Machine-learning estimates for possibly hypothetical materials.

We ran ML-r²SCAN, quasi-harmonic to first order on Ta₃YC₄ (space group Cmmm) and found that its direction-averaged linear expansion coefficient αL(300 K) computed with the r2SCAN functional is 6.5 ×10⁻⁶ K⁻¹.
We ran ML-DFT-r2SCAN on Ga₂Ni₅C₃ (space group R-3m) and found that its mean linear CTE at 300 K is 11.0 ×10⁻⁶ K⁻¹.
We ran ML-DFT-r2SCAN on Fe₁₁InCa₂B₈C (space group Pm-3m) and found that its mean linear CTE at 300 K is 9.2 ×10⁻⁶ K⁻¹.
We ran ML-r²SCAN, quasi-harmonic to first order on ZrC (zirconium carbide) (space group Fm-3m) and found that its direction-averaged linear expansion coefficient αL(300 K) computed with the r2SCAN functional is 5.7 ×10⁻⁶ K⁻¹.
We ran ML-r²SCAN, quasi-harmonic to first order on Zr₄EuN₅ (space group Immm) and found that its direction-averaged linear expansion coefficient αL(300 K) computed with the r2SCAN functional is 7.0 ×10⁻⁶ K⁻¹.
We ran ML-DFT-r2SCAN on TaMg₃N₄ (space group I4/mmm) and found that its mean linear CTE at 300 K is 10.0 ×10⁻⁶ K⁻¹.
When Au₄BiAgNi₃La₆ (space group P-62m) is calculated with ML-r²SCAN, quasi-harmonic to first order, the direction-averaged linear expansion coefficient αL(300 K) computed with the r2SCAN functional is 14.2 ×10⁻⁶ K⁻¹.
When Na₃N (sodium nitride) (space group Pnma) is calculated with ML-r²SCAN, quasi-harmonic to first order, the direction-averaged linear expansion coefficient αL(300 K) computed with the r2SCAN functional is 37.4 ×10⁻⁶ K⁻¹.